Machine-learning estimates, not calculations

Within ML-r2SCAN+rVV10, Ni3Ge(110) on GeAsSe(001) (remark: this method failed a lab check: work of separation) is found to have a separation work of 2.06 J/m2.
Within ML-r2SCAN+rVV10, Pt(110) on ZrB2(0001) is found to have a separation work of 6.26 J/m2.
Within ML-r2SCAN+rVV10, I4/mmm ZrH2(101) on I4/mmm MoSi2(101) is found to have a separation work of 2.6 J/m2.
Within ML-r2SCAN+rVV10, Fm-3m Pt(110) on P21/m V2O5(001) (remark: this method failed a lab check: work of separation) is found to have a separation work of 0.96 J/m2.
Ni3B(010) on HfSe2(0001) was studied in ML-r2SCAN+rVV10 (remark: this method failed a lab check: work of separation), where its separation work equals 1.53 J/m2.
Within ML-r2SCAN+rVV10, Pt2B(10-10) on LaB6(111) is found to have a separation work of 2.53 J/m2.
Within ML-r2SCAN+rVV10, an In(101)/rutile-type ZnF2(110) stack (remark: this method failed a lab check: a work of adhesion's change between two substrates) is found to have an ideal work of separation (W_sep) of 0.52 J/m2.
Within ML-r2SCAN+rVV10, Fm-3m ZrN(100) on Cmcm InI(010) (remark: this method failed a lab check: work of separation) is found to have a separation work of 0.76 J/m2.
P63/mcm Hf5Ge3(10-11) on P4/mmm NbRu(111) was studied in ML-r2SCAN+rVV10, where its separation work equals 4.28 J/m2.
CoGa(110) on CaNb2O4(100) was studied in ML-r2SCAN+rVV10 (remark: this method failed a lab check: work of separation), where its separation work equals 1.74 J/m2.
Mo(110) on AgAlTe2(101) was studied in ML-r2SCAN+rVV10 (remark: this method failed a lab check: work of separation), where its separation work equals 2.29 J/m2.
Within ML-r2SCAN+rVV10, BaB2Se6(001) on Rb3AuO(110) is found to have a separation work of 0.32 J/m2.
TiAl3(001) on Sn(110) was studied in ML-r2SCAN+rVV10, where its separation work equals 2.16 J/m2.
YPt2(111) on TiAl3(001) was studied in ML-r2SCAN+rVV10, where its separation work equals 3.94 J/m2.
P6222 TaGe2(10-11) on R-3m NaInS2(10-14) was studied in ML-r2SCAN+rVV10 (remark: this method failed a lab check: work of separation), where its separation work equals 0.82 J/m2.
PaAs(100) on CdBr2(0001) [4H polytype] was studied in ML-r2SCAN+rVV10 (remark: this method failed a lab check: work of separation), where its separation work equals 0.45 J/m2.